ML-HSE06 on a learned potential's paths gives interstitial cadmium diffusion in magnesium cadmium arsenide MgCd2As2 in P-3m1 (ion charge: 3, path: the easiest) a migration energy barrier of 0.4 eV.